Machine-learning estimates, not calculations

Compound	Theory	Remark	Result
Pm-3m CoAl(111) on I-42d AgAlSe2(101)	ML-estimated r2SCAN+rVV10	this method failed a lab check: work of separation	interface separation energy 2.08 J/m2
Nb4O5(101)/NbC(100) interface	ML-estimated r2SCAN+rVV10	-	interface separation energy 1.81 J/m2
I4/mmm WSi2(110) on P-6m2 ZrTe(10-10)	ML-estimated r2SCAN+rVV10	-	interface separation energy 1.2 J/m2
Cu3Au(111) on ZrSi(111)	ML-estimated r2SCAN+rVV10	this method has passed no lab check, and failed one on pairs that react	work of interfacial separation per unit area 2.75 J/m2